Neural-network predictions for known or invented materials

- CuHgPaTe3(1 0 2) surface (P21/m), from the bulk band edges: ML-HSE ionization energy 5.06 eV
- amorphous Si61Al20Y19 oxide: ML-HSE (remark: a learned potential made the glass) estimated gap with tail states 5.83 eV